Surrogate-model predictions

Crystal, Theory, Remark, Work of separation [J/m²]
Bi2GeTe4(0001) [R-3m] on BaZnO2(0001) [P3121], ML-predicted r2SCAN+rVV10, -, 0.3
La(111) on ZnO(10−10) (wurtzite structure), ML-predicted r2SCAN+rVV10, this method failed a lab check: a work of adhesion's change between two substrates, 2.1
KYS2(10-11) [R-3m] on SnO2(100) [P42/mnm], ML-predicted r2SCAN+rVV10, -, 0.7
Fd-3m PrPt2(110) on I4/mmm TiAl3(112), ML-predicted r2SCAN+rVV10, -, 3.3
Al(001)/TiSi-terminated Mn5Si3-type Ti5Si3(10−11) stack, ML-predicted r2SCAN+rVV10, "this method has passed no lab check, and failed one on pairs that react", 2.8
CaBr2(100) [Pnnm] on XeF3(10-1) [P21/c], ML-predicted r2SCAN+rVV10, -, 0.5
Cmcm YSi(010) on Fd-3m LaNi2(111), ML-predicted r2SCAN+rVV10, -, 2
P21212 Pd7Se4(010) on F-43m TiNiSn(110), ML-predicted r2SCAN+rVV10, this method failed a lab check: work of separation, 2.9
CuAu(101) on SrO(001) (rock salt structure), ML-predicted r2SCAN+rVV10, this method failed a lab check: a work of adhesion's change between two substrates, 0.9
FeNi3(110) [Pm-3m] on CoGe2(110) [Cmce], ML-predicted r2SCAN+rVV10, -, 3.9
Fm-3m LaH2(111) on I4/mcm TlInTe2(110), ML-predicted r2SCAN+rVV10, this method failed a lab check: work of separation, 1.6
Ca(001)/CuAl2-type Ta2Si(101) stack, ML-predicted r2SCAN+rVV10, "this method has passed no lab check, and failed one on pairs that react", 2
Re(0001)/wurtzite-type GaN(10−10) stack, ML-predicted r2SCAN+rVV10, this method failed its lab check, 2.6
K2S(111) [Fm-3m] on CaF2(111) [Fm-3m], ML-predicted r2SCAN+rVV10, -, 0.2
Fm-3m Pt(110) on F-43m GaAs(100), ML-predicted r2SCAN+rVV10, this method failed a lab check: work of separation, 3.1
Fm-3m Ir(100) on Pna21 MgGeN2(010), ML-predicted r2SCAN+rVV10, this method failed a lab check: work of separation, 3.1